Rough figures, taken from calculations and perturbed at random.

Using approximate HSE06+SOC, we find that the shift of the electron barrier for the arsenic dopant occupying germanium site 5, surrounded by 3 Ti, 2 Ge and 1 Si, in the film of an a-Ti0.33(Si,Ge)0.67-on-Si0.5Ge0.5 contact (sample 4) is about -0.16 eV.
Within the approximate HSE06+SOC approximation, the shift of the electron barrier for Sb_Ge at the a-Ti0.33(Si,Ge)0.67/Si0.5Ge0.5 interface (layer 1, site 3, neighbors: 1 Ti + 2 Ge + 1 Si, sample 2) takes the value -0.50 eV.
The entry for P in a void of the film (site 1, with 1 Ti, 2 Ge and 4 Si as neighbours) at a contact of amorphous Ti0.50(Si,Ge)0.50 on Si0.5Ge0.5, sample 14 records the approximate r2SCAN (VASP, unrelaxed, k points: 2) shift of the electron barrier as about 0.0 eV.
Evaluating the shift of the electron barrier for Sb for Si in plane 3 (site 3, with 4 Si as neighbours) at a contact of amorphous Ni0.50Si0.50 on Si, sample 4 with approximate r2SCAN (VASP, relaxed) gives about -0.7 eV.
Our approximate r2SCAN (VASP, relaxed) estimate of the shift of the electron barrier for Ga substituting for Si on the film side of the a-Ti0.50(Si,Ge)0.50/Si0.5Ge0.5 contact (site 9, coordinated to 3 Ti, 3 Ge and 1 Si, sample 7) is 0.0 eV.
The approximate HSE06+SOC shift of the electron barrier for the a-Ti0.33(Si,Ge)0.67/Si0.5Ge0.5 interface with P replacing Ge at site 1 of the amorphous film (1 Ti and 4 Ge neighbours, sample 2) is 0.04 eV.
Density functional theory with approximate r2SCAN (VASP, relaxed, spin orbit: False) puts the shift of the electron barrier for an atom of tin inserted among 1 Ti and 6 Si neighbours in a void of the amorphous Ti0.50Si0.50 contact film on Si (sample no. 4, site no. 2) at 0.2 eV.
[approximate HSE06+SOC] The shift of the electron barrier for substitutional P on Si site 1 (2 Ge and 2 Si neighbors) in layer 5 of the a-Ti0.33(Si,Ge)0.67/Si0.5Ge0.5 interface (sample 2) is -1.30 eV.
The shift of the electron barrier for substitutional Sn on Si site 2 (2 Ti and 2 Si neighbors) in layer 1 of the a-Ti0.50Si0.50/Si interface (sample 10), according to approximate HSE06+SOC, is 0.06 eV.
In the case of Ga for Si in plane 2 (site 1, with 4 Si as neighbours) at a contact of amorphous Ti0.50Si0.50 on Si, sample 10, the shift of the electron barrier from approximate r2SCAN (VASP, relaxed) is about 0.28 eV.
For substitutional As on Si site 2 (1 Ti and 4 Si neighbors) in layer 2 of the a-Ti0.50Si0.50/Si interface (sample 7), we find the approximate HSE06+SOC shift of the electron barrier to be -0.2 eV.
For sample 14 of the contact of amorphous Ti0.50Si0.50 on silicon with Si replaced by P at plane 5, site 1 (4 Si neighbours), approximate r2SCAN (VASP, relaxed, k points: 6) gives the shift of the electron barrier as -0.44 eV.
Evaluating the shift of the electron barrier for substitutional B on Si site 2 (1 Ti and 3 Si neighbors) in layer 2 of the a-Ti0.50Si0.50/Si interface (sample 16) with approximate r2SCAN (Ansatz, on VASP's structure) gives 0.1 eV.
This section concerns substitutional In on Si site 1 (1 Hf and 4 Si neighbors) in layer 2 of the a-Hf0.50Si0.50/Si interface (sample 3), whose shift of the electron barrier in approximate HSE06+SOC is about 0.15 eV.
At the approximate r2SCAN (VASP, unrelaxed, cells: 2) level, the shift of the electron barrier for B for Si in plane 2 (site 5, with 4 Si as neighbours) at a contact of amorphous Ti0.50Si0.50 on Si, wide sample 6 is 0.1 eV.
Applied to substitutional In on Si site 1 (3 Ti and 3 Si neighbors) in layer 1 of the a-Ti0.50Si0.50/Si interface (sample 11), approximate r2SCAN (VASP, relaxed) gives the shift of the electron barrier as 0.0 eV.
